compound; space group; system; functional; result
CeH2CAs2O6; C2/m; at 300 K; ML-r2SCAN+U; wavenumber below which vibrational modes carry 90% of the heat current 148 cm-1
tetragonal Si₃NiRuRh₃; P4̄m2; -; ML-r²SCAN; spin polarization P at the Fermi energy -15 %
monoclinic Al₈Au₃Sc₃; C2/m; -; ML-r²SCAN; ratio of bulk modulus to shear modulus 2.27
hexagonal Ir₃ReLu₂; P6₃/mmc; -; ML-r²SCAN; cohesion energy 7.12 eV atom⁻¹
Co8O2(SeO6)(AsO4)2; Cmce; -; ML-r2SCAN+U; highest magnetic moment on any atom 2.62 Bohr magnetons
EuInAl3; I4mm; -; ML-r²SCAN; stiffness matrix element C13 41 GPa
GdBiI6; C2; -; ML-r2SCAN+rVV10 shifted to the HSE06 gap; refractive index n (λ = 589 nm) 2.37
triclinic TeB₃CPO₅; P1̄; -; ML-r2SCAN+rVV10 and HSE06; total intensity of the IR-active modes 10806 km/mol
FeP₂(001) [Pnnm] with a GeTe(112̄0) [R3m] overlayer; -; -; ML-r2SCAN+rVV10; shortest nearest-neighbor distance across the interface 2.35 angstrom
rhombohedral TaAlF₆; R3̄; (011̄2) slab; ML-r2SCAN+U; filled surface-state level above E_v 0.272 eV
monoclinic Nb₂Zr₃N₅; P2/c; -; ML-r²SCAN; cohesion energy 7.05 eV atom⁻¹
triclinic Mn₁₁P₁₂S₃O₅₄; P1; -; ML-r2SCAN+U and HSE06; maximum thickness-mode electromechanical coupling coefficient k_t² 0.71 %
orthorhombic Re₂BaAs₂; Imm2; -; ML-r²SCAN; E 100 GPa
triclinic ZrSr₂CO₆; P1̄; -; ML-r2SCAN+U; density of states effective mass for electrons 1.68 m₀
tetragonal AuRhLaGe₂; P4/nmm; -; ML-r²SCAN; percentage of solar radiation absorbed by an opaque slab 42.7 %
cubic La₆As₂C; Fm3̄m; -; ML-r²SCAN; universal elastic anisotropy index 0.73